Surrogate-model predictions

ML-HSE06 run on 4H-SiC, Al_C-Sc_Si complex finished: binding energy (positive if they attract) (Al_C(+1) + Sc_Si(0) → Al_C–Sc_Si(+1)) = 1.53 eV
estimated HSE06 run on beta-Ga2O3 [C2/m], Ag on Ga's site next to C on O's site (remark: shallow levels aren't counted) finished: transition level above valence band (+2/0) = 3.05 eV
estimated HSE06 run on monoclinic HfO2 [P21/c], Al on Hf's site next to a vacancy of Hf finished: binding energy (positive if they attract) (between neutral defects) = 1.17 eV
estimated HSE06 run on hexagonal La2O3 [P-3m1], Al_La-C_La complex finished: binding energy (positive if they attract) (Al_La(+1) + C_La(+1) → Al_La–C_La(+2)) = 0.65 eV
surrogate r2SCAN run on ZnS [F-43m], As_i diffusion, zinc-blende, q=+3 finished: migration barrier = 1.18 eV
ML-predicted HSE06 run on monoclinic ZrO2 [P21/c], Be_Zr-Ta_Zr complex finished: binding energy (positive if they attract) (between neutral defects) = 3.49 eV
ML-estimated r2SCAN run on BeO [P63mc], In_i diffusion, wurtzite, q=+1 finished: migration barrier = 0.99 eV
ML-estimated HSE06 run on AlAs [F-43m], Ga_i diffusion, zinc-blende, q=0 finished: migration barrier = 1.36 eV
estimated HSE06 run on rhombohedral perovskite AlLaO3, V_La-C_i complex (remark: shallow levels aren't counted) finished: transition level above valence band (-1/-2) = 3.2 eV
estimated HSE06 run on theta-Al2O3, C_Al-I_O complex finished: binding energy (positive if they attract) (Fermi level at mid-gap) = 0.95 eV
ML-estimated HSE06 run on cubic diamond (C), B_C-Bi_C complex finished: binding energy (positive if they attract) (B_C(-1) + Bi_C(-1) → B_C–Bi_C(-2)) = -0.85 eV
estimated r2SCAN run on TiO2 [I41/amd], Al_i diffusion, anatase, q=+1 finished: migration barrier = 1.17 eV
ML-predicted r2SCAN run on Si3N4 [P63/m], Ti_i diffusion, β-phase, q=+3 finished: migration barrier = 0.68 eV
surrogate HSE06 run on diamond cubic Si [Fd-3m], interstitial Cr next to interstitial F (remark: shallow levels aren't counted) finished: transition level above valence band (+2/0) = 0.24 eV
surrogate HSE06 run on cubic Sc2O3, Lu_Sc-Na_i complex finished: binding energy (positive if they attract) (Lu_Sc(0) + Na_i(+1) → Lu_Sc–Na_i(+1)) = 0 eV
ML-HSE06 run on zinc-blende GaAs, C_As-F_As complex finished: binding energy (positive if they attract) (Fermi level at the conduction band's bottom) = 0.11 eV
ML-predicted r2SCAN run on ZnSe [F-43m], Ta migration by the interstitial mechanism, zinc-blende, charge +4 finished: migration barrier = 1.66 eV
ML-estimated HSE06 run on alpha-quartz SiO2, I_O-V_Si complex (remark: shallow levels aren't counted) finished: transition level below conduction band (+1/0) = 3.68 eV
estimated HSE06 run on romarchite (SnO), P_O-Sb_Sn complex finished: binding energy (positive if they attract) (P_O(-1) + Sb_Sn(+1) → P_O–Sb_Sn(0)) = 0.49 eV
estimated HSE06 run on α-quartz GeO2 [P3121], Al on Ge's site next to interstitial Mn (remark: shallow levels aren't counted) finished: transition level above valence band (+2/+1) = 0.29 eV
surrogate HSE06 run on cuprite Cu2O, C_O-Zr_Cu complex finished: binding energy (positive if they attract) (Fermi level at the conduction band's bottom) = 1.04 eV
ML-estimated HSE06 run on cubic BAs [F-43m], As_B-Zr_B complex finished: binding energy (positive if they attract) (Fermi level at the conduction band's bottom) = 0.24 eV
surrogate HSE06 run on rutile tin dioxide, defect pair of a Sn interstitial and a Re-on-Sn substitution finished: binding energy (positive if they attract) (Re_Sn(+3) + Sn_i(+4) → Re_Sn–Sn_i(+7)) = -3.62 eV
ML-HSE06 run on ZnGaInO4 [P2/m], Ag_Zn-Cr_i complex, ordered alloy phase finished: binding energy (positive if they attract) (Ag_Zn(0) + Cr_i(+3) → Ag_Zn–Cr_i(+3)) = 1.1 eV
ML-predicted HSE06 run on bixbyite In2O3, Zn_In-Be_i complex (remark: shallow levels aren't counted) finished: transition level above valence band (+2/+1) = 0.04 eV
surrogate r2SCAN run on NiSi2 [Fm-3m], V_Si-mediated Ba_Si diffusion, fluorite-type finished: migration barrier = 2.22 eV
ML-estimated HSE06 run on ZnTe [F-43m], Be_i diffusion, zinc-blende, q=+2 finished: migration barrier = 0.55 eV
ML-estimated HSE06 run on 2H-MoS2, C_S-Si_Mo complex finished: binding energy (positive if they attract) (C_S(0) + Si_Mo(-1) → C_S–Si_Mo(-1)) = 0.81 eV
estimated HSE06 run on ceria (CeO2) [Fm-3m], F on O's site next to Ge on Ce's site finished: binding energy (positive if they attract) (F_O(+1) + Ge_Ce(0) → F_O–Ge_Ce(+1)) = 0.33 eV
ML-predicted r2SCAN run on TaN [P-6m2], V_N-mediated Ga_N diffusion, WC-type finished: migration barrier = 5.03 eV
ML-predicted r2SCAN run on Ge [Fd-3m], Se_i diffusion, diamond-cubic, q=+2 finished: migration barrier = 1.32 eV
surrogate HSE06 run on wurtzite GaN [P63mc], Hf on Ga's site next to Y on Ga's site finished: binding energy (positive if they attract) (Fermi level at the valence band's top) = 0.07 eV